These calculated values have been blurred a little, so none is exact

Task: estimate the approximate HSE06 result for a Cl_S-Cl_S pair in 2H-molybdenum disulphide (remark: Cl_S–Cl_S(+2) has its parts in two layers).
Answer: double donor level (+2/+1) below E_c 0.51 eV

Task: estimate the approximate r²SCAN result for migration of the S_O–V_O pair in silica in P3221 (α-quartz, net charge 0) (remark: At the highest saddle the closed shell isn't the lowest electronic state).
Answer: migration energy along [0 0 1] 5.33 eV